Output of a DFT surrogate (not first-principles results).

When the (100) face of Sr2Ag(PO4)2 [C2/m] (from the bulk band edges) is calculated with ML-DFT-HSE06, the ionization potential is 7.42 eV.